| formula | functional | remark | predicted electronic band gap ignoring tail states [eV] |
|---|---|---|---|
| amorphous Ge19Se73S8 | ML-r2SCAN+D3 | a learned potential made the glass | 1.80 |